# Output of a DFT surrogate for known or invented materials (not calculations)

formula, symmetry, system, functional, remark, result
amorphous Zn0.46Sn0.29In0.25O1.42, -, -, ML-r2SCAN meta-GGA, a learned potential made the glass, static relative permittivity 15.0
cubic UTlO3, No. 221, "neutral vacant O site (VO), O-rich", ML-r²SCAN+U, -, formation enthalpy 5.26 eV
orthorhombic Zr3GeO8, No. 21, (111) surface, ML-RPBE, -, DFT-RPBE OOH adsorption energy 4.27 eV
ZnTe/HgxCd1−xSe (x = 0.25) interface on a (001) GaSb substrate, -, -, ML-HSE06 + SOC, this method failed a lab check, valence band offset (ZnTe relative to Hg0.25Cd0.75Se) 0.60 eV